# Values estimated by a neural network for materials that may not exist (not simulated directly)

When MgCu₂Ge (magnesium copper germanide) in No. 194 is calculated with ML-r²SCAN, the ρ(300 K) is 13.1 uOhm cm. We ran ML-r²SCAN on a Ta₇Ti₃SiAg₃B₃(112̄0) slab in No. 147 and found that its work function is 3.86 eV. When TiAl(101)/NaTaO₃(001) is calculated with ML-r²SCAN+rVV10 (remark: this method failed a lab check), the work of interfacial separation per unit area is 1.79 J/m². We ran ML-r²SCAN on Pb3Zr on amorphous SiO2 (remark: a learned potential made the glass) and found that its unrelaxed W_sep is 0.05 J/m².